In place of calculations or measurements, all entries below give a machine-learned model's estimate of what the named method would yield. Some random noise has been added.

According to ML-predicted r2SCAN, the relaxed separation energy per unit area for Sc(0001) on MgAl2O4(001) (spinel structure) with a sheet density of 1.3e15 B atoms per cm² between them (remark: not checked against measurements) equals 0.32 J/m².
In this work, the capture energy (drop in energy on adding one neutral interstitial to the neutral cluster) for an interstitial vanadium atom held at a vacancy whose nearest neighbours include four S in Si at the ML-predicted HSE06 level is 0.4 eV.
For a single Pt interstitial at the Er5Si3/Si(111) interface (remark: an idealized interface), we find the ML-predicted r2SCAN solute segregation energy (energy with the dopant at its preferred interface site less that with it in the semiconductor) to be about -3.80 eV.
This section concerns Nb(110) in contact with Al2O3(11-20) (corundum structure) across an interface containing H at 0.60 monolayer coverage (remark: not checked against measurements), whose relaxed work of separation (cost per unit area of detaching the film, with the impurity on the more favourable face) in ML-predicted r2SCAN is 1.3 J/m².
Question: For BN (F-43m) with substitutional Cl on the N site sitting right next to a vacancy left by a missing B atom, what is the neutral binding energy (referenced to the two isolated neutral defects, positive if pairing is favoured) in ML-predicted HSE06? Answer: 7.86 eV.
Our ML-predicted HSE06 estimate of the neutral-pair binding energy for one N atom adsorbed on the sheet next to an adsorbed Al atom in monolayer MoSe2 is 1.4 eV.
For the pair stabilization energy (energy saved by combining two neutral defects into a neutral complex) of interstitial C and an extra Li atom between lattice sites side by side in SiGe, ordered as zinc blende (the real alloy is random), ML-predicted HSE06 yields about 1.4 eV.
If you need the segregation energy (minimum dopant energy over interface sites minus its energy within the semiconductor) for the W/Ge(110) heterointerface hosting interstitial S (remark: an idealized interface), ML-predicted r2SCAN gives -3.68 eV.
Density functional theory with ML-predicted HSE06 puts the total complex binding energy (summed formation energies of the neutral constituents minus that of the neutral cluster) for a vacancy whose nearest neighbours include one In and two S in silicon at about 7.32 eV.
The predicted film-substrate work of separation (including relaxation, with the impurity remaining on the surface where it is more stable) for ζ-Fe2N-type W2C(111) coated with Tl(0001), with B at an areal density of 4.8 nm^-2 at the boundary (remark: not checked against measurements), using ML-predicted r2SCAN, is 1.2 J/m².
The pairing energy (isolated neutral defects minus neutral pair, positive if bound) for the 1NN complex of the O vacancy with an interstitial F atom in zircon, ZrSiO4, according to ML-predicted HSE06, is about 8.4 eV.
The ML-predicted r2SCAN number for the solute segregation energy (energy with the dopant at its preferred interface site less that with it in the semiconductor) of Co at an interstitial site at the TaRu/SiGe(001) interface (remark: an idealized interface) is about -3.2 eV.
For the vacancy-dopant cluster AsN3V in Ge (Fd-3m), ML-predicted HSE06 gives the cluster binding energy (isolated neutral vacancy and dopants minus the neutral cluster) as about 7.17 eV.
